Predictions of a model fitted to DFT for real and hypothetical materials (not calculations).

ML-r2SCAN run on MnAlW2O8 [Pc] finished: isotopically pure average lattice thermal conductivity at 300 K (r2SCAN, BTE) = 7 W/m·K